Learned estimates of DFT results for known or invented materials (not first-principles results)

When KFeBr3·2H2O in Pcca is calculated with ML-r2SCAN+U, the effective mass of holes is 12.8 m_0.
We ran ML-r2SCAN+rVV10 on Al₃Sc (111) on ZrN (110) (remark: this method failed a lab check) and found that its reversible work per unit area to separate the interface into two free surfaces is 2.80 J/m2.
When Pm-3m LuPd(100) on Fm-3m K2O(111) is calculated with ML-r2SCAN+rVV10 with HSE06 band edges (remark: this method failed a lab check), the electron barrier height is 2.12 eV.
We ran ML-HSE06 with spin–orbit coupling on the interface of GaSb with Ga₀.₇₅Al₀.₂₅Sb, coherently strained to (001)-oriented InP (remark: this method failed a lab check) and found that its valence band step from Al₀.₂₅Ga₀.₇₅Sb to GaSb is 0.12 eV.